amorphous Ge57Sn5Se38 | ML-r²SCAN+rVV10 (remark: a learned potential made the glass) | ρ: 5.02 g cm⁻³
Y2MgSc2Ag9 (P-1, #2) | ML-DFT (r2SCAN) | predicted VBM–CBM gap: 0.00 eV
Mg2ZrRh3 (P4/mmm, #123) | ML-DFT (r2SCAN) | predicted VBM–CBM gap: 0.00 eV
MgP2O6 (C2/c, #15), lithium-on-magnesium substitution (Li(Mg)), in the growth regime where the defect forms most readily | ML-r²SCAN with HSE06 band edges (remark: further charges may be stable) | defect formation energy with EF halfway between the VBM and CBM: -0.53 eV
Ag (P63/mmc), dilute Sr solute | ML-DFT (r2SCAN) | dissolution energy from the elemental solute: 0.11 eV
K4O3 (P21/m, #11) | ML-r²SCAN+rVV10 (remark: without LO-TO splitting) | highest Γ-point phonon frequency: 612 cm^-1
Te21.7Ti11.7O66.7 glass | ML-DFT (r2SCAN) (remark: a learned potential made the glass) | zero-frequency dielectric constant: 24.1
ordered Mg0.2Cd0.8O (R-3m, #166) | ML-hybrid DFT (HSE06) | high-frequency dielectric constant: 4.74